# Predictions of a model fitted to DFT for possibly hypothetical materials (not calculations)

tantalum carbide (100) (Fm-3m)/titanium disilicide (111) (Fddd) / ML-r²SCAN+rVV10 (remark: this method failed a lab check) / work of separation W<sub>sep</sub> 1.62 J/m^2
Lu2Sr(SeO4)2(TeO3)2 (P-1), (01-1) surface / ML-DFT-r2SCAN / surface energy per unit area 0.46 J/m^2